# Learned estimates of DFT results for real and hypothetical materials (not simulated directly)

formula  symmetry  system  theory  remark  result
triclinic C24H40FeN2O4  P-1  -  ML-r²SCAN+rVV10  -  predicted bandgap energy 2.7 eV
Ga in Cu at 700 K  -  -  ML-r²SCAN  -  grain boundary segregation free energy -0.2 eV
BaCaZnH6O6  P-1  -  ML-r²SCAN  -  hole eff. mass 7 m0
a-Si19.8Al11.7Ba8.9O47.1N12.5  -  -  ML-r²SCAN+rVV10  a learned potential made the glass  density (d) 3.5 g/cc
amorphous Ta56Si25Y19 oxide  -  -  ML-r²SCAN  a learned potential made the glass  ε(0) 13
orthorhombic BaAlH5  Pna21  -  ML-HSE  -  electronic part of the relative permittivity (εel) 4.2
amorphous Al46Hf40B14 oxide  -  -  ML-r²SCAN with HSE06's shift  a learned potential made the glass; this method failed a lab check  predicted Tauc bandgap Eg 5.8 eV
Bi2SeTe2  C2/m  (100) surface  ML-r²SCAN+D4  -  surface energy per unit area 0.1 J m-2